Estimates, from a fitted model

# ML-estimated band gap energy [electron volts]; ML-estimated Debye temperature Θ_D [K]; ML-estimated formation enthalpy [eV/atom]; ML-estimated bulk modulus [gigapascals]
Ag$_{2}$In$_{2}$SiS$_{6}$, 2.41 222 -0.63 39.9
HoAgTe2, 1.21 179 -1.0 45.2
RbTe$_{3}$Ag$_{5}$, 0.61 136 -0.34 34.6
K$_{3}$Ce$_{2}$Ni$_{3}$Br$_{15}$, 2.58 144 -1.6 16.5
LiLu$_{2}$Ag$_{3}$Ru$_{2}$F$_{18}$, 2.44 258 -2.6 62
Ag$_{2}$Te$_{2}$S$_{2}$O$_{11}$, 3.81 238 -1.2 35.9
AlAs$_{0.1}$Sb$_{0.9}$, 1.61 302 -0.29 58
Cs1.95Rb0.05ZnGe3Te8 (space group P212121), 1.10 135 -0.48 15.0